Properties predicted by machine learning for materials that may not exist (not first-principles results)

ZrSiTe/1L-WSi₂N₄ contact
functional: ML-r²SCAN+rVV10
unrelaxed work of separation: 0.29 J/m²